Machine-learning estimates, not calculations

estimated r²SCAN+rVV10 predicts that Mo3Te4(10-11) on top of silica(001) [I-42d] (remark: this method failed a lab check: work of separation) has a work of separation of 0.83 J/m2.
estimated r²SCAN+rVV10 predicts that Pa-3 CuS2(100) on P4/mmm PdHg(101) has a work of separation of 1.06 J/m2.
estimated r²SCAN+rVV10 predicts that R-3c NdAlO3(01-12) on Pm-3m K3OI(100) has a work of separation of 1.84 J/m2.
estimated r²SCAN+rVV10 gives lithium(110) on top of calcium pyrotantalate (110) (remark: this method failed a lab check: work of separation) a work of separation of 0.92 J/m2.
estimated r²SCAN+rVV10 predicts that gold(111) on top of copper antimony disulfide (100) (remark: this method failed a lab check: work of separation) has a work of separation of 1.01 J/m2.
estimated r²SCAN+rVV10 gives Fm-3m Cs2PbCl6(110) on I41/amd TiO2(101) a work of separation of 0.34 J/m2.
estimated r²SCAN+rVV10 gives lithium oxide (111) on top of Bi2TeO5(100) a work of separation of 0.45 J/m2.
estimated r²SCAN+rVV10 gives vanadium(111) on top of nickel disilicide (111) a work of separation of 4.35 J/m2.
estimated r²SCAN+rVV10 predicts that P4/mmm CuAu(001) on P42/mnm ZnF2(101) (remark: this method failed a lab check: work of separation) has a work of separation of 1 J/m2.
estimated r²SCAN+rVV10 gives the titanium disilicide (111) (C54 structure)/cadmium(0001) interface (remark: this method has passed no lab check, and failed one on pairs that react) a work of separation of 1.02 J/m2.
estimated r²SCAN+rVV10 gives technetium(0001) on top of hexagonal silicon nitride (10-10) (remark: this method failed a lab check: work of separation) a work of separation of 2.98 J/m2.
estimated r²SCAN+rVV10 predicts that calcium(110) on top of Ga3PO7(11-20) (remark: this method failed a lab check: work of separation) has a work of separation of 3.42 J/m2.
estimated r²SCAN+rVV10 gives YZn(110) on top of CoGa(110) a work of separation of 2.87 J/m2.
estimated r²SCAN+rVV10 gives SrSn2As2(0001) on top of thorium silicate (100) (remark: this method failed a lab check: work of separation) a work of separation of 0.44 J/m2.
estimated r²SCAN+rVV10 predicts that Si3Ge(210) [diamond structure (310)] on top of KTbS2(10-14) has a work of separation of 0.82 J/m2.
estimated r²SCAN+rVV10 gives bismuth dioxide (100) on top of Si3Ge(112) [diamond structure (110)] a work of separation of 2.24 J/m2.
estimated r²SCAN+rVV10 predicts that Ni(111) on Pd2Si(11−21) (Fe2P structure) (remark: this method has passed no lab check, and failed one on pairs that react) has a work of separation of 3.61 J/m2.
estimated r²SCAN+rVV10 predicts that nickel subsulfide (01-12) on top of YPd3(100) has a work of separation of 2.85 J/m2.
estimated r²SCAN+rVV10 predicts that Pnma FeB(110) on Ama2 Sr2GeSe4(010) (remark: this method failed a lab check: work of separation) has a work of separation of 1.06 J/m2.
estimated r²SCAN+rVV10 gives V3S(110) on top of ScAuSn(110) (remark: this method failed a lab check: work of separation) a work of separation of 2.43 J/m2.
estimated r²SCAN+rVV10 predicts that P213 RhSi(100) on P4/mmm PdHg(101) has a work of separation of 2.47 J/m2.
estimated r²SCAN+rVV10 predicts that tantalum nitride (10-11) [P-62m] on top of dicalcium silicate (010) (remark: this method failed a lab check: work of separation) has a work of separation of 1.78 J/m2.
estimated r²SCAN+rVV10 predicts that titanium silicon carbide (0001) on top of titanium disilicide (001) [Fddd] has a work of separation of 4.18 J/m2.
estimated r²SCAN+rVV10 gives Mo3B2(100) on top of vanadium aluminum carbide (0001) a work of separation of 5.41 J/m2.
estimated r²SCAN+rVV10 gives dinickel silicide (101) on top of SnSb2Te4(0001) (remark: this method failed a lab check: work of separation) a work of separation of 1.28 J/m2.
estimated r²SCAN+rVV10 gives yttrium antimonide (100) on top of hexagonal cadmium sulfide (11-20) (remark: this method failed a lab check: work of separation) a work of separation of 0.62 J/m2.
estimated r²SCAN+rVV10 gives I-42d CuGaSe2(110) on P21/c Sr2B2O5(100) a work of separation of 0.56 J/m2.
estimated r²SCAN+rVV10 gives iron rhodium (100) on top of YRh2(110) a work of separation of 4.29 J/m2.
estimated r²SCAN+rVV10 gives P63/mmc Ti3AlC2(0001) on Fm-3m Co2MnGe(111) a work of separation of 5.01 J/m2.
estimated r²SCAN+rVV10 gives Na(110) on PbWO4(001) (scheelite structure) (remark: this method failed a lab check: a work of adhesion's change between two substrates) a work of separation of 0.8 J/m2.
estimated r²SCAN+rVV10 predicts that R-3m Sr2NBr(0001) on Cmcm AgCuS(001) has a work of separation of 1.05 J/m2.
estimated r²SCAN+rVV10 predicts that Cmcm ScSi(001) on Cmcm LaRh(010) has a work of separation of 1.94 J/m2.